Machine-learning estimates for real and hypothetical materials (not simulated directly).

crystal, symmetry, method, remark, result
CdAgIrF6, Cmmm, ML-DFT (r2SCAN), -, shear modulus 13.5 GPa
Co3Nb5, P4/mmm, ML-DFT (PBEsol), -, shear modulus 59 GPa
La8Ag2In, R-3m, ML-DFT (r2SCAN), -, plasma frequency 2.46 eV
TiRu(110) (Pm-3m) on LiTaO3(11-20) (R3c), -, ML-r²SCAN+rVV10, this method failed a lab check, work of separation W_sep 2.56 J/m^2
GaInSe3, P2/c, ML-PBE0, -, predicted energy band gap 2.29 eV
CaSnO3(0001) (R-3) with a Li2CN2(101) (I4/mmm) overlayer, -, ML-r²SCAN+rVV10 with HSE06 band edges, -, ΔEv (Li2CN2 relative to CaSnO3) 1.82 eV
"a-LaSiOxNy (La:Si = 51:49, O:N = 79:21)", -, ML-DFT (r2SCAN), a learned potential made the glass, predicted electronic band gap taking tail states into account 3.42 eV
TiSe2/1L-ZrS3 contact, -, ML-r²SCAN+rVV10, -, energy per unit area to separate the interface into unrelaxed slabs 0.28 J/m^2